Q: What does ML-r2SCAN give for Ba$_3$Ni$_7$C$_4$ (Immm)?
A: The rigidity modulus is 31.7 GPa.

Task: estimate the ML-r2SCAN result for Sc$_2$Ge$_3$Pt (R-3m).
Answer: rigidity modulus 44.7 GPa

Task: estimate the ML-r2SCAN result for La$_2$CuAg (Pmc2$_1$).
Answer: rigidity modulus 13.3 GPa

Task: estimate the ML-r2SCAN result for Ti$_4$SnN$_2$Ga (P-6m2).
Answer: rigidity modulus 100 GPa

Task: estimate the ML-r2SCAN result for Na$_2$Pd$_2$PaS$_4$ (C2/m).
Answer: rigidity modulus 18.1 GPa

Q: What does ML-r2SCAN give for ordered Ba$_{0.5}$Sr$_{0.5}$Hf$_{0.5}$Zr$_{0.5}$O$_3$ (P2$_1$)?
A: The rigidity modulus is 91 GPa.

Task: estimate the ML-r2SCAN result for Ni3AsTe4 (P-3m1).
Answer: rigidity modulus 25.5 GPa

Q: What does ML-r2SCAN give for ordered Zr$_{0.8}$Ti$_{0.2}$C (R-3m)?
A: The rigidity modulus is 171 GPa.